P4/nmm CaHCl(001) on Fm-3m Mg2Ge(111) by ML-r2SCAN+rVV10 with HSE06 band edges -> VBO (film relative to the substrate) -4.52 eV
titanium vanadium nitride TiV<sub>3</sub>N<sub>4</sub> [Pm-3m, No. 221], (110) surface plane by ML-DFT (r2SCAN) -> surface energy γ 2.20 J/m^2
Nb<sub>0.58</sub>W<sub>0.19</sub>La<sub>0.16</sub>Ca<sub>0.07</sub>O<sub>2.33</sub> glass by ML-r2SCAN with HSE06's shift (remark: a learned potential made the glass; this method failed a lab check) -> estimated Tauc gap energy E<sub>T</sub> 4.25 eV
LaScO<sub>3</sub> (lanthanum scandate) [Pnma, No. 62], V<sub>O</sub> migration, ion charge: -2, path: the easiest by ML-r2SCAN on a learned potential's paths -> E<sub>mig</sub> 0.52 eV